# A fitted model's guesses for real and hypothetical materials

ML-r²SCAN+rVV10 with HSE06 band edges run on trigonal Ta2C(0001) on InSe(0001) (P-6m2) (remark: this method failed a lab check) finished: electron barrier = 0.58 eV
ML-r²SCAN+rVV10 with HSE06 band edges run on pyrite-type PdAs2(100) on α-BiNbO4(010) (remark: this method failed a lab check) finished: electron barrier = 2.04 eV
ML-r²SCAN+rVV10 with HSE06 band edges run on cubic LaSn3(100) on orthorhombic BaTiO3(100) (remark: this method failed a lab check) finished: electron barrier = 0.17 eV
ML-r²SCAN+rVV10 with HSE06 band edges run on Fm-3m Co2MnGe(111) on P42/mnm MgF2(100) (remark: this method failed a lab check) finished: electron barrier = 2.29 eV
ML-r²SCAN+rVV10 with HSE06 band edges run on P4/mcc NbTe4(111) on P63mc CdS(11-20) (remark: this method failed a lab check) finished: electron barrier = 0.50 eV
ML-r²SCAN+rVV10 with HSE06 band edges run on I4/mcm Cr5B3(001) on Ibam SiS2(110), fit 2 (remark: this method failed a lab check) finished: electron barrier = 1.80 eV
ML-r²SCAN+rVV10 with HSE06 band edges run on hexagonal Mn5Ge3(0001) on Ruddlesden-Popper Ba2ZrS4(001) (remark: this method failed a lab check) finished: electron barrier = -0.69 eV
ML-r²SCAN+rVV10 with HSE06 band edges run on C15 YPt2(100) on rhombohedral Al2O3(0001) (remark: this method failed a lab check) finished: electron barrier = 3.59 eV